Ca2BiVO6 (space group Cmc2_1), substitutional F impurity at the O site | ML-r2SCAN with HSE06 band edges (remark: further charges may be stable) | (+/0) charge transition level above the VBM: 2.98 eV
PNF2 (space group Cmc2_1), missing F atom | ML-DD-RSH-CAM (remark: further charges may be stable) | (+/0) charge transition level above the VBM: 3.83 eV